A fitted model's guesses (not simulated directly)

With ML-r2SCAN, we obtain for Sc₂Pd₈Te (space group #123) a ħω_p of 2.86 eV.
With ML-r2SCAN, we obtain for CaMg₄Sn₅ (space group #123) a ħω_p of 7.69 eV.
With ML-r2SCAN, we obtain for MgPt₆Ga (space group #59) a ħω_p of 4.21 eV.
With ML-r2SCAN, we obtain for Pd3PtIn (space group P-1) a ħω_p of 4.32 eV.
With ML-r2SCAN, we obtain for SrIrPdCa₂ (space group #119) a ħω_p of 3.42 eV.
Calculations on Ti3Ni5B2 (space group P4/mbm) with ML-r²SCAN, from the Fermi surface yield a mean intraband plasma frequency of 2.95 eV.
With ML-r2SCAN, we obtain for Sc₄Ni₃Ge (space group #25) a ħω_p of 3.22 eV.
With ML-r2SCAN, we obtain for Ti3Y2Zn3 (space group P-3m1) a ħω_p of 1.86 eV.